Estimates for ideal, clean interfaces

With ML-r²SCAN+rVV10, we obtain for a film of cubic LuRh2(110) on cubic LiZn(110) a work of separation (WoS) of 3 J/m2.
Calculations on a film of delafossite PtCoO2(0001) on B32 LiGa(111) with ML-r²SCAN+rVV10 yield a work of separation (WoS) of 4.1 J/m2.
Calculations on a film of cubic ScS(100) on monoclinic ZnAs2(100) with ML-r²SCAN+rVV10 (remark: this method failed a lab check: work of separation) yield a work of separation (WoS) of 0.5 J/m2.
With ML-r²SCAN+rVV10, we obtain for a film of MgCu2-type NdPt2(110) on monoclinic Ga2Se3(010) (remark: this method failed a lab check: work of separation) a work of separation (WoS) of 1.8 J/m2.